# Estimates from a network trained on simulations for known or invented materials (not calculations)

ML-r²SCAN and r²SCAN+rVV10 run on Ca3In6Te9Se2S in P-1, no. 2 finished: optical dielectric constant = 7.75
ML-r²SCAN run on CaTi3VN5 in Fmm2 finished: formation energy from the elements = -1.65 eV per atom
ML-r²SCAN+rVV10 run on Ba2Te2BiP in P-6m2 finished: electron effective mass m* = 0.243 m0
ML-r²SCAN run on Sr3Zn3Co5Ir8 in Pmm2 finished: bulk modulus K = 139 GPa
ML-r²SCAN run on TbDy2Pd in Pnma finished: bulk modulus K = 56 GPa
ML-r²SCAN+rVV10 run on Ca4As3 in I-43d, (310) surface finished: surface formation energy = 0.86 J m-2
ML-r²SCAN run on C12H11ClN4O in P-1, no. 2, carbon–nitrogen anti-site defect pair, charge: 0 finished: energy cost of swapping two nearby atoms = 0.97 eV
ML-HSE06 + spin-orbit coupling run on Si1−xGex (x = 0.875)/Si1−xGex (x = 0.28125) on Ge(110) (remark: this method failed a lab check) finished: ΔE_v (Si0.125Ge0.875 relative to Si0.71875Ge0.28125) = 0.34 eV